# Surrogate-model predictions for known or invented materials (not calculations)

crystal  space group  system  theory  defect formation energy [eV]
tetragonal ScRu₂Y₂  I4/mmm, #139  neutral V_Y defect, Y-rich  ML-r2SCAN meta-GGA  3.36
monoclinic CsScTeSe  C2/c, #15  neutral V_Se defect, Se-rich  ML-r2SCAN meta-GGA  4.65
orthorhombic lanthanum monosilicide (LaSi)  Cmcm, #63  neutral V_Si defect, Si-rich  ML-r2SCAN meta-GGA  2.14
orthorhombic ZrSi₃O₈  Cmmm, #65  neutral V_O defect, O-rich  ML-r2SCAN+U  6.41
monoclinic GdZnIn₂  C2/m, #12  neutral V_Zn defect, Zn-rich  ML-r2SCAN meta-GGA  0.71
orthorhombic Sc₄PdTe  Pnma, #62  neutral V_Pd defect, Pd-rich  ML-r2SCAN meta-GGA  2.93
cubic ScAu₂Ga  Fm-3m, #225  neutral V_Ga defect, Ga-rich  ML-r2SCAN meta-GGA  0.99
ZrTi3B4  P63/m  neutral Zr vacancy, Zr-rich  ML-r2SCAN meta-GGA  4.87